Predictions of a model fitted to DFT.

With ML-r²SCAN, we obtain for the (102) surface of RuRh$_2$Ga$_7$ [P4/mnc, no. 128] a surface energy of 1.28 J/m2. With ML-r2SCAN+rVV10, we obtain for TiN(100) [Fm-3m] on top of HfOTe(001) [P4/nmm] (remark: this method failed a lab check) a work of separation of 0.67 J/m².